Surrogate-model predictions

β-Co(100)/BaTiF6(11-20) interface
functional: surrogate r²SCAN+rVV10
remark: this method failed a lab check: work of separation
work of separation: 0.35 J/m²

Zr2Se(010)/CaSO4(001) interface
functional: surrogate r²SCAN+rVV10
remark: this method failed a lab check: work of separation
work of separation: 0.76 J/m²

Pd(111)/AlTaO4(010) interface
functional: surrogate r²SCAN+rVV10
remark: this method failed a lab check: work of separation
work of separation: 1.3 J/m²

BaTiF6(10-10)/CaZnF4(001) interface
functional: surrogate r²SCAN+rVV10
work of separation: 0.71 J/m²

PtGe2(110)/TaB2(10-11) interface
functional: surrogate r²SCAN+rVV10
work of separation: 2.15 J/m²

NiB(010)/ScSe(100) interface
functional: surrogate r²SCAN+rVV10
work of separation: 1.62 J/m²

CaAg(111)/α-W(110) interface
functional: surrogate r²SCAN+rVV10
work of separation: 2.48 J/m²

Ni3Ge(111)/Xe(111) interface
functional: surrogate r²SCAN+rVV10
remark: this method failed a lab check: work of separation
work of separation: 0.3 J/m²

Ag(110)/CuAl2(211) interface
functional: surrogate r²SCAN+rVV10
work of separation: 2.19 J/m²

Hf(0001)/Sn-terminated CaSnO3(010) (orthorhombic perovskite type) interface
functional: surrogate r²SCAN+rVV10
remark: this method failed a lab check: a work of adhesion's change between two substrates
work of separation: 4.96 J/m²

In(101)/Si-terminated CoSi(111) (FeSi type) interface
functional: surrogate r²SCAN+rVV10
remark: this method has passed no lab check, and failed one on pairs that react
work of separation: 2.21 J/m²

Ti5Se4(110)/SrPd5(10-10) interface
functional: surrogate r²SCAN+rVV10
work of separation: 2.33 J/m²